K2PtTe2 in Cmc21 by ML-r²SCAN+rVV10 → spacing of the two lowest CBs 1.12 eV
orthorhombic Ag<sub>3</sub>VSe<sub>2</sub>S<sub>2</sub> in Cmm2 by ML-r²SCAN+rVV10 → spacing of the two lowest CBs 0.04 eV